Estimates, from a fitted model

Columns: ML-estimated high-frequency dielectric constant; ML-estimated Debye temperature [K]; ML-estimated polycrystalline bulk modulus [GPa]; ML-estimated E_g [eV]
CsF3Zn | 2.22, 270, 43.3, 7.7
Ca5Mo3O18Ti2 | 3.96, 440, 88, 3.3
Hf0.9Y0.1O1.9 | 4.39, 460, 192, 5.8
Ba2Mg2Fe12S22 | 8.7, 290, 47.1, 0.50
HfP3Cl19 | 3.22, 160, 8.4, 4.0
Mo0.8W0.2S1.9 | 12.1, 300, 55, 1.9
Sr3Tb2Cl2O5 | 3.53, 340, 78, 5.1
Ba2Mg2Al12Te22 | 6.6, 190, 26.4, 2.3
Sm4Se3N2 | 6.6, 250, 69, 1.8
FeYb2O4 | 4.25, 370, 142, 3.2
BaSmTlSe3 | 6.7, 170, 35.8, 1.9
Li2CI6 | 4.05, 110, 10.4, 2.7
Si7H3S2 | 7.1, 350, 25.1, 1.9
Fe4GeS8 (F-43m) | 11.1, 370, 68, 0.64
Dy2MgO4 | 3.70, 440, 141, 5.6
Al0.28In0.04Ga0.68As0.4N0.6 | 7.2, 470, 127, 1.7
CHf2N4 | 5.7, 290, 167, 3.3
Zn0.58Ca0.42Te | 7.7, 200, 38.7, 1.7
SrZrO2.7S0.3 | 4.40, 480, 137, 4.1
Tl3As2Br9 (No. 164) | 5.7, 120, 16.0, 2.4
AsBa2HS5 | 4.61, 210, 29.7, 2.7
Sr0.7Be0.3Se | 4.99, 250, 49.4, 3.3
NbP2N7 | 5.3, 480, 64, 2.7
Al3Cl3O13V4 | 3.68, 450, 49.9, 2.7
Y0.3772Sc0.0328In0.05Co0.54N | 9.9, 480, 163, 0.8
NiSb2S5 (Cmcm) | 11.3, 230, 30.2, 1.0
Cd0.95Ca0.05O (Fm-3m) | 5.1, 350, 143, 2.7
CdSnAsP | 11.4, 250, 60, 0.72
Cs0.95Rb0.05F | 2.18, 170, 24.8, 9.7
Cs2SrGe2I2Cl6 | 3.61, 150, 15.2, 3.1
NdGaS3 | 6.8, 300, 75, 2.3
C0.4Si0.6 (No. 227) | 7.6, 1000, 194, 1.8